Machine-learning estimates, not calculations

At the estimated HSE level, a vacancy of O next to interstitial C in wurtzite BeO (P63mc) shows a binding energy (Vac(O)^0 + C(i)^0 -> (Vac(O)–C(i))^0, isolated defects minus complex) of 3.1 eV. According to ML-HSE, S substituting for C adjacent to the Cr interstitial in 4H-SiC has a binding energy (E_F = E_v + E_g/2, isolated defects minus complex) of -0.61 eV. At the ML-predicted HSE level, Mo substituting for Ga adjacent to W substituting for Ga in β-Ga2O3 (#12) shows a binding energy (Mo(Ga)^0 + W(Ga)^0 -> (Mo(Ga)–W(Ga))^0, isolated defects minus complex) of 0.16 eV. At the ML-predicted HSE level, Cd substituting for W adjacent to the O interstitial in 2H-WS2 (#194) shows a binding energy (neutral defects, isolated defects minus complex) of 0.54 eV. At the ML-predicted HSE level, Li substituting for Sn adjacent to Zn substituting for Sn in rutile SnO2 (#136) shows a binding energy (Li(Sn)^- + Zn(Sn)^2- -> (Li(Sn)–Zn(Sn))^3-, isolated defects minus complex) of 0.17 eV. According to surrogate HSE, Be substituting for Zr adjacent to W substituting for Zr in ordered Hf0.5Zr0.5O2 (#7) (compositionally ordered alloy) has a binding energy (Be(Zr)^2- + W(Zr)^4- -> (Be(Zr)–W(Zr))^6-, isolated defects minus complex) of -0.62 eV. According to surrogate HSE, Ga on Al's site next to interstitial Fe in theta-Al2O3 (C2/m) has a binding energy (Ga(Al)^0 + Fe(i)^2+ -> (Ga(Al)–Fe(i))^2+, isolated defects minus complex) of 0.02 eV. According to estimated HSE, Ag substituting for Zr adjacent to In substituting for Zr in monoclinic ZrO2 has a binding energy (Fermi level at the host's own trapped hole's level, isolated defects minus complex) of 0.5 eV. According to surrogate HSE, the Hf self-interstitial adjacent to the N interstitial in m-HfO2 has a binding energy (Hf(i)^+ + N(i)^3- -> (Hf(i)–N(i))^2-, isolated defects minus complex) of 1.61 eV. According to ML-predicted HSE, a substitutional Hf atom adjacent to the Cl interstitial in diamond cubic Si (#227) has a binding energy (Hf(Si)^0 + Cl(i)^+ -> (Hf(Si)–Cl(i))^+, isolated defects minus complex) of 0.51 eV. According to estimated HSE, the F interstitial adjacent to the F interstitial in C (#227) has a binding energy (E_F = E_v + E_g/2, isolated defects minus complex) of -0.9 eV. At the surrogate HSE level, In on W's site next to P on W's site in 2H-WSe2 (P63/mmc) shows a binding energy (In(W)^- + P(W)^+ -> (In(W)–P(W))^0, isolated defects minus complex) of 0.68 eV. At the surrogate HSE level, the Cl interstitial adjacent to the Cl interstitial in α-Ge shows a binding energy (p-type limit, E_F = E_v, isolated defects minus complex) of 0.51 eV. According to ML-predicted HSE, Li substituting for B adjacent to Na substituting for B in h-BN has a binding energy (Li(B)^2- + Na(B)^- -> (Li(B)–Na(B))^3-, isolated defects minus complex) of -0.04 eV. According to ML-HSE, Cu substituting for Ga adjacent to the Cu interstitial in hexagonal GaN has a binding energy (Cu(Ga)^2- + Cu(i)^+ -> (Cu(Ga)–Cu(i))^-, isolated defects minus complex) of 1.83 eV. At the ML-HSE level, B on In's site next to Ga on In's site in zinc-blende InP (F-43m) shows a binding energy (neutral defects, isolated defects minus complex) of -0.08 eV. According to surrogate HSE, the Li interstitial adjacent to the Ni interstitial in cubic Sc2O3 (#206) has a binding energy (neutral defects, isolated defects minus complex) of 0.46 eV. At the ML-predicted HSE level, Mo substituting for In adjacent to the H interstitial in cubic In2O3 shows a binding energy (E_F = E_v + E_g/2, isolated defects minus complex) of -0.93 eV. According to estimated HSE, Al substituting for Ge adjacent to La substituting for Ge in rutile GeO2 (#136) has a binding energy (Al(Ge)^- + La(Ge)^0 -> (Al(Ge)–La(Ge))^-, isolated defects minus complex) of 0.37 eV. At the ML-predicted HSE level, C substituting for Si adjacent to S substituting for N in beta-Si3N4 shows a binding energy (neutral defects, isolated defects minus complex) of 3.33 eV. According to ML-HSE, As on O's site next to Li on Zn's site in wurtzite ZnO (P63mc) has a binding energy (As(O)^3+ + Li(Zn)^0 + h⁺ -> (As(O)–Li(Zn))^4+, isolated defects minus complex) of 4.04 eV. According to ML-estimated HSE, Re substituting for Zn adjacent to the Cl interstitial in ZnTe (#216) has a binding energy (Re(Zn)^0 + Cl(i)^- -> (Re(Zn)–Cl(i))^-, isolated defects minus complex) of 0.33 eV. According to estimated HSE, interstitial C next to interstitial P in zinc-blende GaP (F-43m) has a binding energy (C(i)^0 + P(i)^- -> (C(i)–P(i))^-, isolated defects minus complex) of 2.06 eV. At the ML-predicted HSE level, Nb substituting for Si adjacent to the O self-interstitial in α-quartz SiO2 shows a binding energy (Nb(Si)^+ + O(i)^- -> (Nb(Si)–O(i))^0, isolated defects minus complex) of 2.51 eV.